Estimates, from a fitted model

Columns: ML-estimated elastic constant C11 [GPa]; ML-estimated enthalpy of formation ΔH_f [eV/atom]; ML-estimated bulk modulus B [GPa]; ML-estimated thermal conductivity [W/(cm K)]; ML-estimated Debye temperature Θ_D [kelvin]
La$_5$Fe$_3$ 52 0.00 37 0.0232 155
CeHf$_3$Ni$_2$Ge$_2$C$_3$ 290 -0.78 160 0.103 365
Nb$_{0.71}$Zr$_{0.29}$ 178 -0.05 140 0.155 215
Sr$_2$RuSe$_4$ 74 -1.31 54 0.0088 199
Al$_{0.68}$Pt$_{0.12}$Co$_{6.32}$Ti$_{0.88}$ 224 -0.22 180 0.236 428
Br$_2$CaO$_6$ [Pa$\bar{3}$] 59 -0.78 32 0.0204 284
Fe$_{2.8957}$Mn$_{0.0292}$Ca$_{0.081}$Mg$_{0.069}$Al$_{1.9}$Si$_3$O$_{12}$ 304 -2.76 180 0.0434 713
Fe2.94Si0.2Ge0.8 205 -0.14 140 0.131 409